These calculated values have been blurred a little, so none is exact

[approximate DFT (r2SCAN)] HfO2 (hafnium oxide) (space group P21/c), diffusion of interstitial hydrogen, monoclinic, +1 charge state: (1 0 0) in-plane migration barrier = 0.28 eV
[approximate DFT (r2SCAN)] HfZrO4 (space group Pc), P migration by the interstitial mechanism, ordered ferroelectric, charge +5 (remark: r2SCAN's barrier changed by -0.33 eV from the smaller supercell to the larger, so it may not be converged in the cell's size): E_mig along [1 0 0] = 1.39 eV
[approximate hybrid DFT (HSE06)] Al2O3 (aluminum oxide) (space group R-3c), diffusion of interstitial zirconium, corundum, +2 charge state: E_mig along [0 0 1] = 2.73 eV
[approximate hybrid DFT (HSE06)] GaN (gallium nitride), indium on the gallium site next to phosphorus on the nitrogen site (InGa–PN): (0/1+) thermodynamic transition level above the valence band edge = 0.04 eV